Predictions of a model fitted to DFT for possibly hypothetical materials

We ran ML-r2SCAN+rVV10 on a Ga2TeS2(010) slab (Cc) and found that its ionization potential is 5.80 eV. When a Li3YN2(0001) slab (P-3m1) is calculated with ML-DFT (r2SCAN), the ionization potential is 2.38 eV. We ran ML-DFT (r2SCAN) on a WFe6O12(211) slab (Pnnm) and found that its ionization potential is 6.33 eV. We ran ML-r2SCAN+rVV10 on the (21-31) surface of Dy2H4S (R-3m) (remark: 4f levels left out) and found that its ionization potential is 4.94 eV. We ran ML-DFT (r2SCAN) on a NaAg2O2(001) slab (Pnma) and found that its ionization potential is 3.98 eV. We ran ML-DFT (r2SCAN) on a NaNdTi2O6(100) slab (Pmc2_1) (remark: 4f levels left out) and found that its ionization potential is 5.81 eV. We ran ML-r2SCAN+rVV10 on a CaPdO3(130) slab (Cmcm) and found that its ionization potential is 4.47 eV. When a SbTi2O5(100) slab (Cmcm) is calculated with ML-DFT (r2SCAN), the ionization potential is 4.05 eV. When the (100) surface plane of germanium selenide (GeSe) (Pnnm) is calculated with ML-DFT (r2SCAN), the ionization potential is 4.94 eV. When the (100) surface plane of yttrium oxysulfate (Y2O2(SO4)) (I-42m) is calculated with ML-DFT (r2SCAN), the ionization potential is 6.98 eV. When a HfGe15S32(0001) slab (R-3m) is calculated with ML-DFT (r2SCAN), the ionization potential is 6.44 eV. When a Na2BaO2(001) slab (I4/mmm) is calculated with ML-DFT (r2SCAN), the ionization potential is 2.58 eV.